Output of a DFT surrogate for possibly hypothetical materials (not calculations):

We ran ML-r²SCAN+U on Ca2NiO6H6 (P2_1/c, #14) and found that its m_e* is 6 m_0. We ran ML-r2SCAN on the (010) face of Cs3Pd5 (C2/c, #15) and found that its surface formation energy is 0.4 J m-2. When Bi on Sr's site in Sr2GdBiO6 (P21/c) (in the growth that favours it most) is calculated with ML-r²SCAN with HSE06 band edges (remark: further charges may be stable), the formation energy ΔE_f with the Fermi level at the center of the bandgap is 0.3 eV. When RhMo3Bi2Co (I2_12_12_1, #24) is calculated with ML-r2SCAN, the E_f is 0.1 eV atom⁻¹. When the (110) surface of NbPdPt2 (P4/mmm) is calculated with ML-r2SCAN, the vacuum work function is 4.7 eV. When amorphous Si72P28 oxynitride with 22% N is calculated with ML-r²SCAN with HSE06's shift (remark: a learned potential made the glass; this method failed a lab check), the predicted optical band gap (Tauc) is 5.9 eV. We ran ML-r²SCAN+rVV10 with HSE06 band edges on P6222 NbSi2(10-11) on F-43m GaP(110) (remark: this method failed a lab check) and found that its electron barrier height is 1.2 eV. We ran ML-r2SCAN on YPSe (P6/mmm) and found that its E_f is -1.6 eV atom⁻¹. We ran ML-r²SCAN with HSE06's shift on non-crystalline (La2O3)0.321(TiO2)0.473(Al2O3)0.206 (remark: a learned potential made the glass; this method failed a lab check) and found that its predicted optical band gap (Tauc) is 4.7 eV. When the orthorhombic V2MoO8 (010)/monoclinic Ba2Bi2O5 (100) heterojunction is calculated with ML-r²SCAN+rVV10 with HSE06 band edges, the VBO (V2MoO8 relative to Ba2Bi2O5) is -0.9 eV. We ran ML-r2SCAN on Si3PCl (Pmn2_1, #31) and found that its effective hole mass is 0.6 m_0. We ran ML-r²SCAN with HSE06 band edges on Al on Ti's site in Ca2TiO4 (Pnma) (in the growth that favours it most) (remark: further charges may be stable) and found that its formation energy ΔE_f with the Fermi level at the center of the bandgap is 0.1 eV. We ran ML-r²SCAN+rVV10 on the (001) face of CuPd4Mg (P-4m2, #115) and found that its vacuum work function is 5.0 eV. We ran ML-r²SCAN+rVV10 on Ta4BaSe8 (P-1, #2) and found that its predicted bandgap energy is 0.0 eV. We ran ML-r²SCAN+rVV10 on amorphous Si76Ba13B11 oxynitride with 58% N (remark: a learned potential made the glass) and found that its Young's modulus E is 116 GPa. We ran ML-r2SCAN on AuPdTa3 (P2/m, #10) and found that its plasma frequency is 4.4 eV. We ran ML-r2SCAN on the (10-11) surface of Ir2In5 (P63/mmc) and found that its r²SCAN adsorption energy of F is -0.8 eV. We ran ML-r²SCAN with HSE06 band edges on a Ni3Sb contact on GaN (0001) (remark: this method failed a lab check) and found that its electron barrier height is 0.8 eV. We ran ML-r2SCAN on AgCa2P (P2_1/m, #11) and found that its shear modulus G is 29 GPa. We ran ML-r2SCAN on OsScH5 (Cmcm, #63) and found that its ε_∞ is 9. When Mg in the Ni matrix (T = 550 K) is calculated with ML-r2SCAN, the intergranular segregation free energy is -0.6 eV. We ran ML-r²SCAN+rVV10 on amorphous Si68Al20Ge12 oxide (remark: a learned potential made the glass) and found that its Young's modulus E is 68 GPa. We ran ML-r2SCAN on Y3Rh5Si2 (P4/mbm) and found that its E_f is -1.0 eV atom⁻¹. When GaW on amorphous HfO2 is calculated with ML-r2SCAN (remark: a learned potential made the glass), the unrelaxed W_ad is 0.9 J m-2. When K2Zn6AgF15 (Cmcm) is calculated with ML-r2SCAN, the shear modulus G is 30 GPa. We ran ML-r2SCAN on CeY3TiO8 (I41/amd) and found that its E_f is -3.7 eV atom⁻¹. When Pt(111) on MgSiN2(100) (β-NaFeO2 structure) is calculated with ML-r²SCAN+rVV10 with HSE06 band edges, the electron barrier height is 3.7 eV. When a dilute Si solute in Cr (Im-3m) is calculated with ML-r2SCAN, the E_sol relative to the pure solute element is -0.5 eV. We ran ML-r2SCAN on Zr2ScYS6 (P-3m1, #164) and found that its bulk modulus K is 61 GPa. When Cr on Mg's site in SrMg2As2 (P-3m1) (in the growth that favours it most) is calculated with ML-r²SCAN+rVV10 with HSE06 band edges (remark: further charges may be stable), the formation energy ΔE_f with the Fermi level at the center of the bandgap is 0.8 eV. When Rb3BAs2 (C2/c, #15) is calculated with ML-r²SCAN+rVV10, the m_e* is 0.6 m_0. We ran ML-HSE06 on an O vacancy (VO) in C6H12BNO6 (C222_1, #20) (remark: further charges may be stable) and found that its (0/+) CTL above the VBM is 2.1 eV.